Tl2AgIn3Al4S12 (P21), temperature: 300
functional: ML-DFT-r2SCAN
Tr(κ_L)/3 of the isotopically pure material at room temperature (BTE, r2SCAN functional): 0.4 W/(m·K)

SrPd(WO₃)₂ (C2/c), at 300 K
functional: ML-DFT-r2SCAN
monoisotopic lattice thermal conductivity: 4 W/(m·K)

CaBi10O16 (R3m)
functional: ML-DFT-r2SCAN
Tr(κ_L)/3 of the isotopically pure material at room temperature (BTE, r2SCAN functional): 1.0 W/(m·K)

KNdS₂ (R3̄m), at 300 K
functional: ML-r2SCAN+rVV10
monoisotopic lattice thermal conductivity: 5 W/(m·K)

InGe8P (Imm2), temperature: 300
functional: ML-DFT-r2SCAN
Tr(κ_L)/3 of the isotopically pure material at room temperature (BTE, r2SCAN functional): 27 W/(m·K)

Cd₂SnSiP₄ (I4̄)
functional: ML-DFT-r2SCAN
Tr(κ_L)/3 of the isotopically pure material at room temperature (BTE, r2SCAN functional): 13 W/(m·K)

Mg₃TeS₂ (Cc), at 300 K
functional: ML-r2SCAN+rVV10
monoisotopic lattice thermal conductivity: 9 W/(m·K)

Ba₂NpSe₄ (Pbam), temperature: 300
functional: ML-r2SCAN+rVV10
Tr(κ_L)/3 of the isotopically pure material at room temperature (BTE, r2SCAN functional): 2.4 W/(m·K)

In₂TeS (P6̄m2)
functional: ML-r2SCAN+rVV10
Tr(κ_L)/3 of the isotopically pure material at room temperature (BTE, r2SCAN functional): 6 W/(m·K)

PbTiO₃ (Imma)
functional: ML-DFT-r2SCAN
Tr(κ_L)/3 of the isotopically pure material at room temperature (BTE, r2SCAN functional): 2.4 W/(m·K)

Ca₂OI₂ (Ibam), at 300 K
functional: ML-r2SCAN+rVV10
monoisotopic lattice thermal conductivity: 1.4 W/(m·K)

MgCd₄Se₅ (P3m1), temperature: 300
functional: ML-r2SCAN+rVV10
Tr(κ_L)/3 of the isotopically pure material at room temperature (BTE, r2SCAN functional): 4 W/(m·K)

LaFeTeIO₉ (P1), at 300 K
functional: ML-DFT-r2SCAN
monoisotopic lattice thermal conductivity: 4 W/(m·K)

K₂PtBr₆ (Fm3̄m), at 300 K
functional: ML-r2SCAN+rVV10
monoisotopic lattice thermal conductivity: 0.6 W/(m·K)

Sr₂AsN₃ (Cmc2₁)
functional: ML-DFT-r2SCAN
Tr(κ_L)/3 of the isotopically pure material at room temperature (BTE, r2SCAN functional): 5 W/(m·K)

Tl₂CuTmScSe₄ (P3m1), temperature: 300
functional: ML-DFT-r2SCAN
Tr(κ_L)/3 of the isotopically pure material at room temperature (BTE, r2SCAN functional): 0.9 W/(m·K)